# A fitted model's guesses

BiHg4Se2Cl5 in P-1; ML-r2SCAN+rVV10; heat of formation: -0.73 eV atom⁻¹
amorphous magnesium-selenium-sulfur (30 at.% Mg, 59 at.% Se and 11 at.% S); ML-r2SCAN+rVV10 (remark: a learned potential made the glass); dens.: 3.82 g/cm3
amorphous SiO2/HfO2 with an oxide layer of 50% Bi and 50% W; ML-r2SCAN (remark: a learned potential made the glass; this method failed a lab check; the HfO2 is largely crystalline); threshold voltage shift ΔV_th: -0.485 V
LaV2Te4 in C2/m, (20-1) surface; ML-r2SCAN; work function φ: 4.55 eV